tetragonal Ge2HfPt7 (space group I4/mmm, No. 139) by ML-r2SCAN meta-GGA -> heat of formation -0.71 eV/atom
monoclinic Ge5N17Ti5W2 (space group Pc, No. 7) by ML-r2SCAN meta-GGA -> heat of formation -0.79 eV/atom